Machine-learning estimates for materials that may not exist (not first-principles results).

When the rubidium zinc sulfide Rb2Zn3S4 in R3m, rhombohedral is calculated with ML-HSE06, the high-frequency relative permittivity is 4.28.

When the manganese iron cobalt phosphide Mn2Fe6Co17P12 in Pm, monoclinic is calculated with ML-HSE06+D3, the predicted energy gap is 0.00 eV.

When Pb_{Zr} in Zr2ON2 in C2/m, monoclinic is calculated with an ML model of the study of a defect (r2SCAN, against HSE06's band edges) (remark: further charges may be stable), the defect formation energy at mid-gap under the most favorable growth conditions is 4.05 eV.

We ran ML-r2SCAN with HSE06 band edges on H_{O} in BaMg3(CO3)4 in R32, rhombohedral (growth conditions giving the lowest defect formation energy) (remark: further charges may be stable) and found that its midgap formation energy is 2.31 eV.

When Hf0.6Mg0.4O1.6 on top of 1L-MoSe2 is calculated with ML-r2SCAN with hybrid band edges (remark: a learned potential made the glass; this method failed a lab check), the electron barrier height is 2.48 eV.

When the (11-20) surface of BaTaGeTeF13 in R-3m, rhombohedral (from the bulk band edges) is calculated with ML-HSE06, the ionization energy is 8.14 eV.

When the magnesium iridium germanide Mg3Ir8Ge4 in Pm-3m, cubic is calculated with ML-r2SCAN, the resistivity ρ at 300 K is 14.7 μΩ-cm.

We ran ML-r2SCAN on the Mo-Co-Ir compound MoCoIr2 in Ama2, orthorhombic and found that its predicted energy gap is 0.00 eV.

We ran ML-r2SCAN on amorphous Al47As36Sc9Ti8 oxynitride with 30% N (remark: a learned potential made the glass) and found that its formation energy per atom is -2.21 eV/atom.

We ran ML-r2SCAN on CsNO2 (cesium nitrite) in P4_2/ncm, tetragonal (temperature: 300) and found that its κL (avg., isotopically pure, 300 K, r2SCAN-BTE) is 0.95 W/m-K.

We ran ML-evGW0 on Ti7C2Br7N9 in C2/m, monoclinic and found that its predicted energy gap is 1.67 eV.

We ran ML-r2SCAN+rVV10 on amorphous Si80Y20 oxynitride with 81% N (remark: a learned potential made the glass) and found that its E-modulus is 186 GPa.

When amorphous SiO2/HfO2 with an oxide layer of 75% La and 25% Te is calculated with ML-r2SCAN (remark: a learned potential made the glass; this method failed a lab check; the HfO2 is largely crystalline), the threshold voltage shift ΔVth is -0.617 V.

We ran ML-r2SCAN with hybrid band edges on Ca0.7Nb0.3O1.45 on top of InAlAs2 (remark: a learned potential made the glass; this method failed a lab check) and found that its electron barrier height is 1.43 eV.

When Cmc2_1 Si2N2O(110)/C2/m MnPS3(001) is calculated with ML-r2SCAN+rVV10 with HSE06 band edges, the VBO (film relative to the substrate) is -0.19 eV.

We ran ML-r2SCAN+rVV10 on AuIn5Se4S4 in Cmm2, orthorhombic (remark: without LO-TO splitting) and found that its highest-frequency Γ mode without LO–TO splitting is 331 cm^-1.